ML estimates for materials that may not exist (not calculations)

1. SrCuFeO₃ (P4/nmm): ML-r2SCAN+U mh* 1.5 mₑ
2. K4SiSnSe2S4 (I-42d): ML-r2SCAN+rVV10 mh* 2.9 mₑ
3. Ca4Hf4O11 (Imm2): ML-DFT (r2SCAN) mh* 0.7 mₑ
4. Ba₂SnVO₆ (I4/mmm): ML-r2SCAN+U mh* 8 mₑ
5. P2O5 (P21): ML-DFT (r2SCAN) mh* 7 mₑ
6. RbRaSb (I4/mcm): ML-r2SCAN+rVV10 mh* 0.7 mₑ
7. KMn2SbBr8 (P3m1): ML-r2SCAN+U+rVV10 mh* 4 mₑ
8. BaSrYAlSe₅ (P1̄): ML-r2SCAN+rVV10 mh* 0.9 mₑ
9. Y₂ZrO₅ (Pnma): ML-DFT (r2SCAN) mh* 2.1 mₑ
10. GaTlTeO6 (P42nm): ML-r2SCAN+rVV10, without spin-orbit coupling, averaged at 300 K, over all directions mean hole effective mass mh* 2.2 mₑ
11. Li₃InB₃ClF₁₆ (C2): ML-DFT (r2SCAN) mh* 43 mₑ
12. K2Y6TlCoPoO14 (I4/mmm): ML-DFT (r2SCAN) mh* 1.5 mₑ
13. Co₃VSe₂S₂ (Cmm2): ML-r2SCAN+rVV10 mh* 2.9 mₑ
14. Ag₂SnSiTe₄ (Fmm2): ML-r2SCAN+rVV10 mh* 0.4 mₑ
15. KRb₅SbICl₆ (P1̄): ML-r2SCAN+rVV10 mh* 6 mₑ
16. TiTaO₃N (P3): ML-DFT (r2SCAN) mh* 3.1 mₑ
17. Cs₃CdBr₅ (P1): ML-r2SCAN+rVV10 mh* 7 mₑ
18. CsTaF₆ (Fm3̄m): ML-DFT (r2SCAN) mh* 18 mₑ
19. NaAgCoCl₄ (C2): ML-r2SCAN+U+rVV10 mh* 3 mₑ
20. RaSc₃Ag₃Sn₂Te₉ (P1): ML-r2SCAN+rVV10 mh* 0.5 mₑ
21. Ca₂MgSb₂ (Pnma): ML-r2SCAN+rVV10 mh* 0.4 mₑ
22. Ag₃RuCl₆ (P3̄1c): ML-r2SCAN+rVV10 mh* 3 mₑ
23. Tl2HfBr8 (C2/m): ML-r2SCAN+rVV10 mh* 1.9 mₑ
24. C₁₅H₁₁NO₃Se (P1̄): ML-r2SCAN+rVV10 mh* 7 mₑ